Estimated by a model fitted to DFT

Compound; Theory; Remark; Work of separation [J/m²]
AlGaN₂ (110) [wurtzite (10-10)]/Cu₃PSe₄ (110); estimated r²SCAN+rVV10; -; 0.85
Mo (110)/K-terminated cubic perovskite-structured KMgF₃ (001) stack; estimated r²SCAN+rVV10; this method failed a lab check: a work of adhesion's change between two substrates; 0.34
Nb₄N₅ (001)/TaC (100); estimated r²SCAN+rVV10; -; 2.17
YIr₂ (100)/GeAsSe (001); estimated r²SCAN+rVV10; this method failed a lab check: work of separation; 2.07
Y₅Si₃ (0001)/Ag₂BaS₂ (0001); estimated r²SCAN+rVV10; this method failed a lab check: work of separation; 2.51
BaMoO₃ (110)/Ga₄GeO₈ (001); estimated r²SCAN+rVV10; this method failed a lab check: work of separation; 1.48
Zr (0001)/KH (100); estimated r²SCAN+rVV10; this method failed a lab check: work of separation; 0.82
Ti₃AlC (100)/ScAl₃ (110); estimated r²SCAN+rVV10; -; 3.01
TiRu (110)/CuAlSe₂ (101); estimated r²SCAN+rVV10; this method failed a lab check: work of separation; 2.04
YIr₂ (111)/HoS (100); estimated r²SCAN+rVV10; -; 2.2
ZrSi (111)/TiC (100); estimated r²SCAN+rVV10; -; 2.13
Pd₇Se₄ (010)/ZnSe₂ (110); estimated r²SCAN+rVV10; this method failed a lab check: work of separation; 1.5
TbZn (110)/MnSe (100); estimated r²SCAN+rVV10; this method failed a lab check: work of separation; 1.67
Bi₃Se₄ (0001)/VNi₃ (101); estimated r²SCAN+rVV10; -; 2.91
P6/mmm AlB2(0001) on R-3m RbNdSe2(0001); estimated r²SCAN+rVV10; this method failed a lab check: work of separation; 0.38
I4/mcm Mo5Si3(100) on Pm-3m TbZn(100); estimated r²SCAN+rVV10; -; 3.73